Machine-learning estimates, not calculations

estimated r2SCAN+rVV10 gives CuInO<sub>2</sub>(01-12) with a SrMg<sub>2</sub>N<sub>2</sub>(0001) overlayer a work per unit area to separate the interface into two free surfaces of 1.16 J m-2.
estimated r2SCAN+rVV10 gives Fm-3m PaN(111) on Fm-3m Au(111) a work per unit area to separate the interface into two free surfaces of 3.59 J m-2.
estimated r2SCAN+rVV10 predicts that Ag(111) with a Ti<sub>3</sub>AlC<sub>2</sub>(0001) overlayer has a work per unit area to separate the interface into two free surfaces of 3.3 J m-2.
estimated r2SCAN+rVV10 predicts that CuPN<sub>2</sub>(101) with a LaMg<sub>2</sub>(100) overlayer (remark: this method failed a lab check: work of separation) has a work per unit area to separate the interface into two free surfaces of 3.46 J m-2.
estimated r2SCAN+rVV10 gives Bi<sub>2</sub>Se<sub>3</sub>O<sub>10</sub>(110) with a Pa(110) overlayer (remark: this method failed a lab check: work of separation) a work per unit area to separate the interface into two free surfaces of 6.48 J m-2.
estimated r2SCAN+rVV10 gives ThP(100) with a TiAl(001) overlayer a work per unit area to separate the interface into two free surfaces of 2.68 J m-2.
estimated r2SCAN+rVV10 gives ScTe(10-13) with a PtTe<sub>2</sub>(0001) overlayer a work per unit area to separate the interface into two free surfaces of 1.42 J m-2.
estimated r2SCAN+rVV10 gives BaMoO<sub>4</sub>(001) with an AgCuS(110) overlayer a work per unit area to separate the interface into two free surfaces of 0.49 J m-2.